Surrogate-model predictions for materials that may not exist (not calculations).

crystal & space group & theory & result \\
\hline
IKPt7Se5Si12Zr12 & Amm2 & ML-r2SCAN+rVV10 & density 7.5 g/cm³ \\
CTiVZr2 & Imm2 & ML-DFT (r2SCAN) & permittivity at 633 nm (ε2) 20 \\
Hf3Ir & Pnma & ML-DFT (r2SCAN) & largest atomic moment 0.08 μB \\
Ag4Cu6NiPd3 & R3 & ML-DFT (r2SCAN) & unscreened plasma energy of free electrons 5.5 eV \\